{"formula": "BaAg4Zn4", "sg": "I4/m", "case": "(231) surface", "xc": "ML-DFT (r2SCAN)", "adsorption energy of N by r2SCAN [eV]": 0.25}
{"formula": "LaCo2As3", "sg": "C2/c", "case": "(110) surface", "xc": "an ML model of the study of adsorption in HSE06 (starting from r2SCAN's structures)", "adsorption energy of F by HSE06 [eV]": -1.33}
{"formula": "PbSnO3 (lead metastannate)", "sg": "No. 87", "case": "(110) slab", "xc": "an ML model of the study of adsorption in HSE06+D4 (starting from r2SCAN+rVV10's structures)", "adsorption energy of CO by HSE06+D4 [eV]": -0.20}
{"formula": "RaCuTe3", "sg": "No. 12", "case": "(31-1) slab", "xc": "ML-RPBE", "adsorption energy of Cl by RPBE [eV]": -0.37}
{"formula": "AgRh2S4", "sg": "No. 227", "case": "(111) slab", "xc": "ML-RPBE", "adsorption energy of OH by RPBE [eV]": 0.17}
{"formula": "PtP", "sg": "Pnma", "case": "(011) surface", "xc": "an ML model of the study of adsorption in HSE06+D4 (starting from r2SCAN's structures)", "adsorption energy of O by HSE06+D4 [eV]": 0.36}
{"formula": "Sc3CuAl3Ge2", "sg": "P-62m", "case": "(30-32) surface", "xc": "ML-RPBE", "adsorption energy of F by RPBE [eV]": -2.12}
{"formula": "W4GeSi7", "sg": "P4mm", "case": "(102) surface", "xc": "ML-DFT (r2SCAN)", "adsorption energy of OH by r2SCAN [eV]": -1.06}
{"formula": "AgAu2Bi", "sg": "P4/mmm", "case": "(110) surface", "xc": "an ML model of the study of adsorption in HSE06 (starting from r2SCAN's structures)", "adsorption energy of N by HSE06 [eV]": 2.26}
{"formula": "YCoGe", "sg": "No. 62", "case": "(101) slab", "xc": "ML-RPBE", "adsorption energy of H by RPBE [eV]": -0.87}
{"formula": "GaAl2GeSnAs3", "sg": "No. 160", "case": "(11-20) slab", "xc": "ML-RPBE", "adsorption energy of CO by RPBE [eV]": -0.50}
{"formula": "Mg3Al2S6", "sg": "No. 166", "case": "(10-14) slab", "xc": "ML-RPBE", "adsorption energy of N by RPBE [eV]": 1.82}
{"formula": "BaBeGeO4", "sg": "No. 159", "case": "(10-10) slab", "xc": "ML-RPBE", "adsorption energy of Cl by RPBE [eV]": 0.01}
{"formula": "ScInCu2NiAg3Pd12", "sg": "No. 216", "case": "(331) slab", "xc": "ML-DFT (r2SCAN)", "adsorption energy of NH3 by r2SCAN [eV]": -1.13}
{"formula": "Zr3VN", "sg": "No. 63", "case": "(130) slab", "xc": "ML-RPBE", "adsorption energy of CO by RPBE [eV]": -2.77}
{"formula": "TiTa3Si2", "sg": "Fmm2", "case": "(120) surface", "xc": "ML-RPBE", "adsorption energy of C by RPBE [eV]": 0.86}
{"formula": "TiS2", "sg": "Fd-3m", "case": "(100) surface", "xc": "ML-RPBE", "adsorption energy of H by RPBE [eV]": -0.22}
{"formula": "ZrCu2H2", "sg": "No. 62", "case": "(011) slab", "xc": "ML-RPBE", "adsorption energy of H by RPBE [eV]": -0.30}
{"formula": "MgGeAs2", "sg": "I-42d", "case": "(110) surface", "xc": "ML-RPBE", "adsorption energy of CO by RPBE [eV]": -0.47}
{"formula": "AcSc8Al3", "sg": "No. 139", "case": "(301) slab", "xc": "ML-RPBE", "adsorption energy of O by RPBE [eV]": -3.55}
{"formula": "Y6Cr3Ge4NO9", "sg": "No. 139", "case": "(001) slab", "xc": "an ML model of the study of adsorption in HSE06+D4 (starting from r2SCAN's structures)", "adsorption energy of H by HSE06+D4 [eV]": -0.64}
{"formula": "ThFe2B2", "sg": "Fddd", "case": "(012) surface", "xc": "ML-RPBE", "adsorption energy of H by RPBE [eV]": -0.77}
{"formula": "Ta2Pt", "sg": "Fmmm", "case": "(010) surface", "xc": "ML-RPBE", "adsorption energy of OH by RPBE [eV]": -1.47}
{"formula": "Ca2Ta5Ga3Si2", "sg": "No. 11", "case": "(012) slab", "xc": "ML-RPBE", "adsorption energy of OH by RPBE [eV]": -1.94}